Task: estimate the ML-r2SCAN meta-GGA result for BaPt2InPd in P4/nmm.
Answer: volume-specific absorption cross-section σ_abs/V of a small sphere in H₂O (700–1350 nm) 5.93 μm²/μm³